Surrogate-model predictions for materials that may not exist (not calculations).

With ML-r2SCAN, we obtain for LaNiFeSnAs in P4/nmm (remark: probably metallic, and in good metals electrons carry most of the heat) a κL,min of 0.75 W/(m K).
Calculations on SnAuAgBaSe4 in C2, no. 5 with ML-r²SCAN+rVV10 shifted to the HSE06 gap yield a photon energy at which the direct absorption coefficient reaches 1 μm⁻¹ of 1.9 eV.
With ML-r²SCAN+rVV10, we obtain for C14H6TaBrN2O4 in P-1, no. 2 a predicted change in band gap per unit volumetric strain of 0.7 eV.
With ML-r²SCAN+rVV10, we obtain for Fd-3m Ge(111) on Im-3m W(110) a shortest nearest-neighbor distance across the interface of 2.5 Å.